Sr2PdSnO6 in C2/m, (51-1) surface, from the bulk band edges
functional: ML-r²SCAN
IP: 6.31 eV

Cs3EuF6 in R-3m, (0001) surface, from the bulk band edges
functional: ML-HSE
IP: 6.33 eV

orthorhombic Fe2 O4 Si1 in Pnma, (010) facet, from the bulk band edges
functional: ML-r2SCAN+U
IP: 5.22 eV

triclinic Yb₂(N₂O₄)(GaPO₃)₂·4H₂O in P1̄, (100) facet, from the bulk band edges
functional: ML-r²SCAN
IP: 6.98 eV

Rh2O3(II)-type Ga₂O₃, (101) facet, from the bulk band edges
functional: ML-r²SCAN
IP: 7.88 eV

rhombohedral Al1 Bi1 Cd1 Te1 in R3m, (0001) facet, from the bulk band edges
functional: ML-HSE
IP: 4.88 eV

rhombohedral C2 In1 O6 Rb1 in R3̄, (0001) facet, from the bulk band edges
functional: ML-r²SCAN
IP: 4.73 eV

ZnNiRuO4 in P4122, (210) surface, from the bulk band edges
functional: ML-HSE
IP: 5.80 eV

rhombohedral Lu1 O6 Sc3 in R3̄, (0001) facet, from the bulk band edges
functional: ML-HSE
IP: 5.33 eV

monoclinic N3 Sb1 Sr2 in C2/c, (010) facet, from the bulk band edges
functional: ML-r²SCAN
IP: 2.79 eV

cubic Ca3 F8 Hg1 in Pm3̄m, (111) facet, from the bulk band edges
functional: ML-HSE
IP: 9.02 eV

trigonal Cr2 K1 Lu1 O8 in P3̄m1, (101̄1) facet, from the bulk band edges
functional: ML-r²SCAN
IP: 7.62 eV

monoclinic B2 In1 O6 Rh1 in C2/m, (112̄) facet, from the bulk band edges
functional: ML-HSE
IP: 7.34 eV

orthorhombic Ni1 O8 Ti3 in Cmmm, (131) facet, from the bulk band edges
functional: ML-r²SCAN
IP: 7.21 eV

C5H6N2OSe in P21/c, (010) surface, from the bulk band edges
functional: ML-HSE
IP: 5.61 eV

LaAlO3 in R-3c, (11-20) surface, from the bulk band edges
functional: ML-r²SCAN
IP: 6.75 eV

monoclinic Lu2 O7 Ti2 in C2/m, (111) facet, from the bulk band edges
functional: ML-r²SCAN
IP: 6.70 eV

orthorhombic In1 N4 Y3 in Cmcm, (130) facet, from the bulk band edges
functional: ML-r²SCAN
IP: 3.66 eV

rhombohedral C₁₂H₈O₃S in R3, (21̄1̄3) facet, from the bulk band edges
functional: ML-r²SCAN
IP: 5.86 eV

rhombohedral O8 Se2 Sn1 Sr1 in R3̄, (112̄3) facet, from the bulk band edges
functional: ML-r2SCAN+U
IP: 6.89 eV

Hg2ReO5(OH) in Cm, (20-1) surface, from the bulk band edges
functional: ML-HSE
IP: 8.16 eV

monoclinic Ga1 O4 Ta1 in P2/c, (101) facet, from the bulk band edges
functional: ML-r²SCAN
IP: 7.55 eV

tetragonal Ag1 In1 S2 in I4̄2d, (110) facet, from the bulk band edges
functional: ML-HSE
IP: 6.40 eV

tetragonal Cr1 Ge1 Hf1 O6 in P4₂nm, (100) facet, from the bulk band edges
functional: ML-HSE
IP: 8.38 eV

cadmoindite (CdIn₂S₄), (210) facet, from the bulk band edges
functional: ML-r²SCAN
IP: 6.71 eV

NaCd2CrF8 in Cmmm, (010) surface, from the bulk band edges
functional: ML-r2SCAN+U
IP: 7.39 eV

monoclinic Ba1 Ce1 O6 Sr1 Zr1 in P2₁, (101) facet, from the bulk band edges
functional: ML-r²SCAN
IP: 5.12 eV

BaAl2O(BO3)2 in Pnma, (011) surface, from the bulk band edges
functional: ML-HSE
IP: 7.91 eV

orthorhombic Pd1 Rb2 S2 in Immm, (112) facet, from the bulk band edges
functional: ML-HSE
IP: 4.80 eV

tetragonal In1 Na1 S4 Zn2 in I4̄2m, (001) facet, from the bulk band edges
functional: ML-HSE
IP: 6.12 eV

monoclinic Ag2 O2 Zn1 in C2/c, (111̄) facet, from the bulk band edges
functional: ML-r²SCAN
IP: 5.28 eV

orthorhombic O7 Sr3 Zr2 in Ccce, (110) facet, from the bulk band edges
functional: ML-HSE
IP: 6.45 eV